compound  method  remark  result
AlP1−xSbx (x = 0.3125)/ZnS1−xSex (x = 0.8125) interface (substrate: Si0.25Ge0.75(001))  ML-HSE06 + spin-orbit coupling  this method failed a lab check  electron barrier from AlP0.6875Sb0.3125 into ZnS0.1875Se0.8125 0.05 eV
GaAs/Al0.125In0.875As0.9375P0.0625 interface (substrate: GaAs(001))  ML-HSE06 + spin-orbit coupling  this method failed a lab check  electron barrier from GaAs into Al0.125In0.875As0.9375P0.0625 -0.38 eV
Hg0.1875Zn0.8125S0.375Te0.625/CdxMg1−xTe (x = 0.8125) interface (substrate: MgTe(001))  ML-HSE06 + spin-orbit coupling  this method failed a lab check  electron barrier from Hg0.1875Zn0.8125S0.375Te0.625 into Cd0.8125Mg0.1875Te 0.56 eV
InAs/InxAl1−xSb (x = 0.25) interface (substrate: In0.25Al0.75Sb(001))  ML-HSE06 + spin-orbit coupling  this method failed a lab check  electron barrier from InAs into In0.25Al0.75Sb 1.55 eV
ZnS0.1875Te0.8125/GaAs0.0625Sb0.9375 on InAs(110)  ML-HSE06 + spin-orbit coupling  this method failed a lab check  electron barrier from ZnS0.1875Te0.8125 into GaAs0.0625Sb0.9375 -0.24 eV
GaP1−xSbx (x = 0.75)/Si0.46875Ge0.40625Sn0.125 interface (substrate: InP(110))  ML-HSE06 + spin-orbit coupling  this method failed a lab check  electron barrier from GaP0.25Sb0.75 into Si0.46875Ge0.40625Sn0.125 -0.55 eV
In0.1875Ga0.8125As0.6875Sb0.3125/InxAl1−xAs (x = 0.25) interface (substrate: InP(001))  ML-HSE06 + spin-orbit coupling  this method failed a lab check  electron barrier from In0.1875Ga0.8125As0.6875Sb0.3125 into In0.25Al0.75As 0.57 eV
InxAl1−xN (x = 0.25)/InxAl1−xN (x = 0.0625) interface (substrate: In0.125Al0.875N(0001))  ML-HSE06 + spin-orbit coupling  this method failed a lab check  electron barrier from In0.25Al0.75N into In0.0625Al0.9375N 0.99 eV
In0.0625Al0.9375As0.1875Sb0.8125/In0.5Ga0.5P0.5Sb0.5 interface (substrate: GaSb(001))  ML-HSE06 + spin-orbit coupling  this method failed a lab check  electron barrier from In0.0625Al0.9375As0.1875Sb0.8125 into In0.5Ga0.5P0.5Sb0.5 -0.70 eV
In0.1875Al0.8125Sb/In0.625Ga0.375As0.875Sb0.125 on InAs0.875Sb0.125(001)  ML-HSE06 + spin-orbit coupling  this method failed a lab check  electron barrier from In0.1875Al0.8125Sb into In0.625Ga0.375As0.875Sb0.125 -1.40 eV
MgTe/In0.5Ga0.5Sb on In0.375Al0.625Sb(001)  ML-HSE06 + spin-orbit coupling  this method failed a lab check  electron barrier from MgTe into In0.5Ga0.5Sb -1.20 eV
In0.8125Al0.125Ga0.0625As/Zn0.25Cd0.75Se on GaSb(001)  ML-HSE06 + spin-orbit coupling  this method failed a lab check  electron barrier from In0.8125Al0.125Ga0.0625As into Zn0.25Cd0.75Se 0.24 eV